{"formula": "BaAgAl2Si", "sg": "Imm2", "xc": "ML-r²SCAN", "reflectance (λ = 633 nm) [%]": 48.3}
{"formula": "ScNbPd2", "sg": "Fm-3m", "xc": "ML-r2SCAN+rVV10", "elastic modulus (E) [GPa]": 87}
{"formula": "RhAsS (010) surface", "sg": "Pmn2_1", "xc": "ML-r²SCAN", "isotropic surface stress f (tensile positive) [N/m]": 0.55}
{"formula": "B12H12N2Te2", "sg": "P-1", "xc": "ML-r2SCAN with spin–orbit coupling", "spin splitting of the conduction band [meV]": 0.0}